# ML estimates for known or invented materials (not first-principles results)

ML-r2SCAN+rVV10 predicts that Cd(OAg)Cl [P63mc, no. 186] has a CBM effective mass of 0.26 m_0. ML-r2SCAN+rVV10 with HSE06 band edges predicts that Ag(111) on a PbF2(111) substrate has an electron barrier height of 2.2 eV. ML-r2SCAN, without spin-orbit coupling, over all directions gives Sr2CdO3 [Immm] a CBM effective mass of 0.3 m_0. an ML model of a dielectric-dependent hybrid with spin–orbit coupling predicts that β-Al1.25In0.25Ga0.5O3/β-Al0.75In0.5Ga0.75O3 on β-Al0.75Ga1.25O3(010) (remark: this method failed a lab check) has a CBM of β-Al0.75In0.5Ga0.75O3 relative to β-Al1.25In0.25Ga0.5O3 of -0.9 eV. ML-r²SCAN predicts that Mg13Pd2 [P-1, no. 2] has an estimated band gap of 0.0 eV. ML-r2SCAN+rVV10 gives monolayer MoTe2 on Pd(110) an energy per unit area to separate the interface into unrelaxed slabs of 1.7 J/m². ML-r²SCAN gives the crystalline Mo3Ti–a-ZrO2 interface (remark: a learned potential made the glass; this method failed a lab check) an eWF of 3.8 eV. ML-vdW-DF3-opt2 gives TlV5S10 [Cm, no. 8] an estimated band gap of 0.0 eV. ML-HSE gives Cs8CrSb14O4 [C2, no. 5] an estimated band gap of 1.0 eV. ML-r²SCAN predicts that a (311)-oriented surface of Fe4Ru5Al10 [P4/m, no. 83] has a specific surface energy of 2.1 J/m². ML-r2SCAN+rVV10 predicts that CsKZnBr4 [P21/c, no. 14] has a CBM effective mass of 0.4 m_0. ML-r²SCAN predicts that amorphous Ge75P5Te20 (remark: a learned potential made the glass) has a static relative permittivity of 27. ML-r2SCAN+rVV10 with HSE06 band edges gives orthorhombic FeAs2(101) covered by cubic Ag(100) (remark: this method failed a lab check) an electron barrier height of 0.8 eV. ML-r2SCAN and HSE06 predicts that EuHCl (europium hydride chloride) [P4/nmm, no. 129] has a static dielectric constant κ of 9. ML-r2SCAN+rVV10 predicts that amorphous Sb25S22Se53 (remark: a learned potential made the glass) has an E_form of -0.1 eV atom⁻¹. ML-r²SCAN predicts that the (100) surface of Rb2Ni3Se4 [Fddd] (from the bulk band edges) has an ionisation energy of 3.8 eV.